Estimated by a model fitted to DFT

ML-estimated HSE06 predicts that S on O's site next to interstitial Fe in monoclinic ZrO2 has a binding energy (positive if they attract) (S_O(+4) + Fe_i(+3) → S_O–Fe_i(+7)) of -1.6 eV. estimated HSE06 gives a nearest-neighbor pair of a Cu_i interstitial and a Ba_Zr substitution in HfZrO4 (Pc) (an ordered alloy) a binding energy (positive if they attract) (Fermi level at the host's own trapped hole's level) of -0.4 eV. ML-predicted HSE06 gives substitutional Si on the Ge sublattice beside a Na_Ge substitution in α-quartz GeO2 a binding energy (positive if they attract) (Na_Ge(-1) + Si_Ge(0) → Na_Ge–Si_Ge(-1)) of 0.56 eV. ML-predicted HSE06 predicts that the 1NN complex of one S atom in place of a host P atom with Lu substituting for Ga in zinc-blende GaP has a binding energy associated with Lu_Ga(0) + S_P(+1) → Lu_Ga–S_P(+1) of 0.22 eV. ML-predicted HSE06 gives C on In's site next to La on In's site in zinc-blende InP a Fermi-level-dependent binding energy at the valence band's top of 0.48 eV. ML-predicted HSE06 gives La on the Ga sublattice next to the F_i defect in β-Ga2O3 (remark: shallow levels aren't counted) a 0/-1 ionization level above the VBM of 1.33 eV. estimated HSE06 predicts that the Ge_Mg-P_Mg pair in MgO (Fm-3m) (remark: shallow levels aren't counted) has a thermodynamic charge transition level (-1/-2) from the valence band of 6.13 eV. estimated HSE06 predicts that the W_Hf-W_Hf pair in monoclinic HfO2 (remark: shallow levels aren't counted) has a transition level above valence band (-2/-3) of 5.51 eV. ML-DFT-HSE06 gives interstitial F next to interstitial vanadium (V, which isn't a vacancy) in alpha-Al2O3 (R-3c) (remark: shallow levels aren't counted) a trap level E$_t$ − E$_v$ (2+/+) of 2.77 eV. ML-predicted HSE06 gives K at an interstitial site immediately neighbouring one H atom in an interstitial position in germanium (remark: shallow levels aren't counted) a +2/0 ionization level above the VBM of 0.04 eV. surrogate r2SCAN gives interstitial Ti in charge state +1 in zinc-blende CdTe a migration barrier of 1.07 eV. ML-predicted HSE06 gives substitutional C on the Si site immediately neighbouring one Fe atom in place of a host C atom in 3C-SiC an energy released by the reaction C_Si(0) + Fe_C(0) → C_Si–Fe_C(0) of 2.06 eV. ML-HSE06 gives a chlorine atom at an interstitial site paired with an iron atom at an interstitial site in diamond cubic Si (Fd-3m) a binding energy for all-neutral constituents of 0.7 eV. estimated r2SCAN predicts that Y_Ru + V_Ru complex in hcp Ru has a hopping barrier for long-range diffusion of 2.62 eV. ML-estimated HSE06 predicts that the nearest-neighbour pair of a vacancy left by a missing O atom and one Mn atom in an interstitial position in bixbyite Y2O3 has a neutral complex dissociation energy of 0.73 eV. ML-predicted HSE06 gives a single Ga atom replacing F with substitutional Y on the Ca site as its nearest neighbour in fluorite CaF2 (remark: shallow levels aren't counted) a +5/+3 thermodynamic level (from VBM) of 2.98 eV. ML-estimated r2SCAN gives Mo in interstitial configuration with charge +6 in TiO2 (rutile) a migration barrier of 1.27 eV. surrogate HSE06 gives a nearest-neighbor pair of N replacing an As atom and Mg in place of one Ga atom in In0.5Ga0.5As, with In and Ga in alternate (001) planes (the real alloy is mostly random) an association energy for Mg_Ga(-1) + N_As(0) → Mg_Ga–N_As(-1) of 0.76 eV. ML-estimated HSE06 gives the F_O-Sn_La pair in A-La2O3 a binding energy (positive if they attract) (F_O(-1) + Sn_La(-3) → F_O–Sn_La(-4)) of 0.85 eV. surrogate HSE06 predicts that interstitial Be next to interstitial F in wurtzite GaN has a binding energy (positive if they attract) (Be_i(+2) + F_i(-1) → Be_i–F_i(+1)) of 1.62 eV. estimated HSE06 gives Si on the Mo site beside substitutional Ge on the Mo sublattice in bulk 2H-MoS2 (remark: shallow levels aren't counted) a transition level above valence band (0/-1) of 0.11 eV. surrogate r2SCAN predicts that mobile interstitial Fe carrying total charge +1 in wurtzite AlN has an activation energy for migration of 1.3 eV. estimated HSE06 predicts that a complex of a Ga_Al substitution and W replacing an Al atom in zinc-blende AlAs has a stabilization energy of the pair in Ga_Al(0) + W_Al(+1) → Ga_Al–W_Al(+1) of 0.06 eV. ML-predicted HSE06 gives Sn_int(0) in zinc-blende ZnSe a migration enthalpy of 0.75 eV.